Throughout this document, values are a machine-learned model's estimates of what the named functional would produce, not calculations or measurements. Some random noise has been added.

The ML-predicted r2SCAN functional places the interfacial segregation energy for a single F interstitial located at the Si(001)/amorphous Al0.6Si0.4O1.7 boundary (remark: an idealized interface; a learned potential made the glass) at about -1.5 eV.
The ML-predicted r2SCAN data give the segregation energy per dopant atom for Al on the Si sublattice at the interface of Si(110) with an overlayer of Y (remark: an idealized interface) as about -0.45 eV.
ML-predicted r2SCAN segregation energy for the Ag_i defect at the interface between PtSi and SiGe(110) (remark: an idealized interface): -2.0 eV.
The predicted bulk-to-interface segregation energy for a single Na interstitial at the plane of contact between NbCr2 and Si(111) (remark: an idealized interface), using ML-predicted r2SCAN, is about -1.88 eV.
In ML-predicted r2SCAN, the interfacial dopant segregation energy associated with Se on the Si sublattice at the Si(001) face beneath a layer of Ga (α-gallium) (remark: an idealized interface) is -2.32 eV.
For a system consisting of the Hf5Si3/SiGe(110) interface with N on a host lattice site (remark: an idealized interface), the ML-predicted r2SCAN interface segregation energy is -4.57 eV.
Checked the ML-predicted r2SCAN dopant segregation energy (best interface site relative to the semiconductor interior, negative if the interface is preferred) for the Cu_i defect at an interface site in the TiGe2/SiGe(001) stack (remark: an idealized interface) and got -2.0 eV.
According to ML-predicted r2SCAN, the interface segregation energy (lowest-energy interface site minus semiconductor bulk site) for interstitial Sc in the interfacial region of EuSi2/Si(001) (remark: an idealized interface) equals about -2.2 eV.
Note that the ML-predicted r2SCAN energy of segregation (dopant at the optimal interface site minus dopant in the semiconductor) for the Al (fcc)/Si(001) interface with the Pd_i defect (remark: an idealized interface) is -2.3 eV.
For an interface between amorphous Al2O3 and Si(001) containing one Pd atom in an interstitial position (remark: an idealized interface; a learned potential made the glass), the ML-predicted r2SCAN bulk-to-interface transfer energy (dopant energy at the best interface site minus that in the semiconductor) is -0.51 eV.
Within the ML-predicted r2SCAN approximation, the dopant segregation energy (best interface site relative to the semiconductor interior, negative if the interface is preferred) for Ti (hcp) on Ge(001) with In at a site normally held by Ge at the interface (remark: an idealized interface) takes the value -1.3 eV.
With exchange and correlation described by ML-predicted r2SCAN, the segregation energy (dopant energy at the best interface site minus that inside the semiconductor) for a single Ta interstitial at the boundary between Si(001) and a film of Mo3Ga (remark: an idealized interface) is -3.10 eV.
We report the ML-predicted r2SCAN segregation energy (minimum dopant energy over interface sites minus its energy within the semiconductor) for an interface between ZrZn (relaxed from COD 1540230) and Ge(110) containing interstitial Sc (remark: an idealized interface) as -2.0 eV.
ML-predicted r2SCAN puts the segregation energy (negative when the best interface site is more stable than a site inside the semiconductor) for an extra Fe atom between lattice sites sitting between the Mo3Ge (A15) film and the Si(111) surface (remark: an idealized interface) at -2.4 eV.
At the ML-predicted r2SCAN level, the dopant segregation energy (best interface site relative to the semiconductor interior, negative if the interface is preferred) for one Al atom in place of a host Si atom at the boundary between Si(110) and a film of Ti3Pt5 (relaxed from COD 1522192) (remark: an idealized interface) is about -1.61 eV.
Evaluating the dopant segregation energy (best interface site relative to the semiconductor interior, negative if the interface is preferred) for substitutional S on the Si site at the interface of Pd2Ge on Si(111) (remark: an idealized interface) with ML-predicted r2SCAN gives -1.6 eV.
